Estimated by a model fitted to DFT

At the estimated HSE06 level, the C_N-Hf_Ga pair in wurtzite GaN shows a stabilization energy of the pair in C_N(0) + Hf_Ga(+1) → C_N–Hf_Ga(+1) of 0.03 eV.